Output of a DFT surrogate for real and hypothetical materials:

We ran ML-r²SCAN on ZrNi2Al9 (space group P6/mmm) and found that its Re(ε) at 633 nm is -5.

We ran ML-r²SCAN on tetragonal NiCaBN (space group P4/nmm, #129) and found that its Re(ε) at 633 nm is 6.

We ran ML-r²SCAN on rhombohedral Ti₂AgNa (space group R3̄m, #166) and found that its Re(ε) at 633 nm is -3.

We ran ML-r²SCAN on Nb6BiTe15 (space group P-6m2) and found that its Re(ε) at 633 nm is 11.